Predictions of a model fitted to DFT for materials that may not exist (not first-principles results)

With ML-r2SCAN+rVV10 with HSE06 band edges, we obtain for NiAl(110) bonded to corundum-type In2O3(01−12) a Schottky barrier height for electrons of -0.38 eV.
Calculations on Pt(111) bonded to KBr(110) with ML-r2SCAN+rVV10 with HSE06 band edges yield a Schottky barrier height for electrons of 2.92 eV.
Calculations on Li(110) bonded to LaOCl(001) with ML-r2SCAN+rVV10 with HSE06 band edges yield a Schottky barrier height for electrons of 0.57 eV.
With ML-r2SCAN+rVV10 with HSE06 band edges, we obtain for Cr(110) bonded to BeO(10−10) a Schottky barrier height for electrons of 4.99 eV.
Calculations on Pd(001) bonded to polar orthorhombic hafnia-type HfO2(100) with ML-r2SCAN+rVV10 with HSE06 band edges yield a Schottky barrier height for electrons of 2.47 eV.
Calculations on TiAl(101) bonded to KBr(001) with ML-r2SCAN+rVV10 with HSE06 band edges yield a Schottky barrier height for electrons of 1.58 eV.
With ML-r2SCAN+rVV10 with HSE06 band edges, we obtain for Cu3Au(111) bonded to baddeleyite-type ZrO2(111) a Schottky barrier height for electrons of 1.46 eV.
Calculations on Ir(111) bonded to Ta3N5(110) with ML-r2SCAN+rVV10 with HSE06 band edges yield a Schottky barrier height for electrons of 0.78 eV.
Calculations on Be(0001) bonded to BaF2(111) with ML-r2SCAN+rVV10 with HSE06 band edges yield a Schottky barrier height for electrons of 3.41 eV.
Calculations on Sn(100) on YTaO4(010) (M′-fergusonite structure) with ML-r2SCAN+rVV10 with HSE06 band edges yield a Schottky barrier height for electrons of 1.17 eV.
Calculations on Mg(0001) bonded to PbO(001) with ML-r2SCAN+rVV10 with HSE06 band edges yield a Schottky barrier height for electrons of 0.79 eV.
With ML-r2SCAN+rVV10 with HSE06 band edges, we obtain for In(101) bonded to YTaO4(−111) a Schottky barrier height for electrons of 1.38 eV.
With ML-r2SCAN+rVV10 with HSE06 band edges, we obtain for Sn(100) bonded to diamond-type C(001) a Schottky barrier height for electrons of 4.43 eV.
With ML-r2SCAN+rVV10 with HSE06 band edges, we obtain for Zr(0001) bonded to LiCl(001) a Schottky barrier height for electrons of 2.83 eV.
With ML-r2SCAN+rVV10 with HSE06 band edges, we obtain for TiN(001) bonded to polar orthorhombic hafnia-type ZrO2(100) a Schottky barrier height for electrons of 1.19 eV.
With ML-r2SCAN+rVV10 with HSE06 band edges, we obtain for Ni(111) bonded to Y2SiO5(001) a Schottky barrier height for electrons of 3.39 eV.
Calculations on Ni(111) bonded to GaPO4(01−12) with ML-r2SCAN+rVV10 with HSE06 band edges yield a Schottky barrier height for electrons of 2.54 eV.
With ML-r2SCAN+rVV10 with HSE06 band edges, we obtain for Au(111) bonded to LaScO3(010) a Schottky barrier height for electrons of 3.99 eV.
Calculations on Cu(001) bonded to SnO2-ended BaSnO3(001) with ML-r2SCAN+rVV10 with HSE06 band edges yield a Schottky barrier height for electrons of -0.05 eV.
With ML-r2SCAN+rVV10 with HSE06 band edges, we obtain for Cr(110) bonded to β-gallia-type Ga2O3(010) a Schottky barrier height for electrons of 0.50 eV.
With ML-r2SCAN+rVV10 with HSE06 band edges, we obtain for AgMg(110) bonded to corundum-type Al2O3(0001) a Schottky barrier height for electrons of 3.60 eV.
Calculations on Ni(001) on CaZrO3(001) (orthorhombic perovskite structure) with ML-r2SCAN+rVV10 with HSE06 band edges yield a Schottky barrier height for electrons of 1.85 eV.
Calculations on Ir(001) bonded to diamond-type C(111) with ML-r2SCAN+rVV10 with HSE06 band edges yield a Schottky barrier height for electrons of 4.08 eV.
With ML-r2SCAN+rVV10 with HSE06 band edges, we obtain for Os(0001) bonded to CuAlO2(01−12) a Schottky barrier height for electrons of 1.95 eV.